* In<sub>2</sub>GeS [I-42d], S<sub>Ge</sub> defect: ML-HSE06 hybrid DFT (remark: further charges may be stable) transition level above valence band (+1/0) 0.67 eV
* CdZn<sub>3</sub>S<sub>4</sub> [Pmn2<sub>1</sub>], Cu<sub>Zn</sub> defect: ML-HSE06 hybrid DFT (remark: further charges may be stable) transition level above valence band (+1/0) 0.01 eV
* As [P-1], S<sub>As</sub> defect: ML-r²SCAN+rVV10 with HSE06 band edges (remark: further charges may be stable) transition level above valence band (+1/0) 0.62 eV
* InF<sub>3</sub> [Pnma], V<sub>F</sub> defect: ML-DD-RSH-CAM (remark: further charges may be stable) transition level above valence band (+1/0) 7.86 eV
* AlGa<sub>7</sub>P<sub>8</sub> [F-43m], Ca<sub>Ga</sub> defect: ML-r²SCAN with HSE06 band edges (remark: further charges may be stable) transition level above valence band (+1/0) 0.09 eV
* AuSrSF [Cmme], F<sub>S</sub> defect: ML-r²SCAN with HSE06 band edges (remark: further charges may be stable) transition level above valence band (+1/0) 0.41 eV
* AlGaAsP [R3m], V<sub>P</sub> defect: ML-DD-RSH-CAM (remark: further charges may be stable) transition level above valence band (+1/0) 1.11 eV
* Sr<sub>3</sub>SeTe<sub>2</sub> [P-3m1], Br<sub>Se</sub> defect: ML-HSE06 hybrid DFT (remark: further charges may be stable) transition level above valence band (+1/0) 2.58 eV
* MgHf(BO3)2 [R-3], C on O's site: ML-r²SCAN with HSE06 band edges (remark: further charges may be stable) transition level above valence band (+1/0) 3.05 eV
* InPO<sub>4</sub> [Cmcm], V<sub>P</sub> defect: ML-HSE06 hybrid DFT (remark: further charges may be stable) transition level above valence band (+1/0) 2.12 eV
* In<sub>2</sub>CdSiP<sub>4</sub> [I-42m], V<sub>P</sub> defect: ML-HSE06 hybrid DFT (remark: further charges may be stable) transition level above valence band (+1/0) 1.15 eV
* Ta<sub>3</sub>YS<sub>9</sub> [C2/m], V<sub>S</sub> defect: ML-r²SCAN with HSE06 band edges (remark: further charges may be stable) transition level above valence band (+1/0) 0.89 eV